Estimates for ideal, clean interfaces

Task: estimate the surrogate r2SCAN+rVV10 result for P42/mnm MoO2(101) on R-3m RbTbS2(10-14) (remark: this method failed a lab check: work of separation).
Answer: interfacial work of separation 1.01 J/m^2

Task: estimate the surrogate r2SCAN+rVV10 result for ZnTe (100) [F-43m] covered by YRh2 (100) [Fd-3m] (remark: this method failed a lab check: work of separation).
Answer: interfacial work of separation 1.8 J/m^2

Q: What does surrogate r2SCAN+rVV10 give for Pm-3n V3Ge(100) on P-3m1 HfSe2(0001) (remark: this method failed a lab check: work of separation)?
A: The interfacial work of separation is 1.41 J/m^2.

Task: estimate the surrogate r2SCAN+rVV10 result for Pb (110) [Fm-3m] covered by ZrAl3 (101) [I4/mmm].
Answer: interfacial work of separation 1.59 J/m^2

Q: What does surrogate r2SCAN+rVV10 give for Pb (100) [Fm-3m] covered by Bi2Ir2O7 (100) [Fd-3m]?
A: The interfacial work of separation is 1.24 J/m^2.

Task: estimate the surrogate r2SCAN+rVV10 result for PdHg (101) [P4/mmm] covered by Y2C (0001) [R-3m].
Answer: interfacial work of separation 2.79 J/m^2

Task: estimate the surrogate r2SCAN+rVV10 result for Bi4Te3 (10-14) [R-3m] covered by BaSi2O5 (100) [Pnma].
Answer: interfacial work of separation 0.34 J/m^2

Q: What does surrogate r2SCAN+rVV10 give for Im-3m Ta(110) on P-3m1 CaMg2As2(0001) (remark: this method failed a lab check: work of separation)?
A: The interfacial work of separation is 1.62 J/m^2.